Estimated by a model fitted to DFT

Q: What does estimated hybrid DFT (HSE06) give for a nearest-neighbor Si_As–Ba_Ga pair in ZB gallium(III) arsenide?
A: The binding energy (positive if they attract) (between neutral defects) is 0.89 eV.

Task: estimate the ML-predicted hybrid DFT (HSE06) result for a nearest-neighbor Cl_i–Fe_Ga pair in β-gallia (remark: shallow levels aren't counted).
Answer: transition level below conduction band (-1/-2) 0.09 eV